These calculated values have been blurred a little, so none is exact

Calculations on substitutional Ge on the Al site paired with substitutional Ti on the Al site in alpha-Al2O3 (#167) with approximate HSE06 yield a transition level above valence band (+2/+1) of 3.44 eV.
Calculations on Mg on Hf's site next to Si on Hf's site in monoclinic HfO2 (P21/c) with approximate HSE06 (remark: the host may rearrange around Mg_Hf–Si_Hf(0)) yield a binding energy (positive if they attract) (between neutral defects) of 1.41 eV.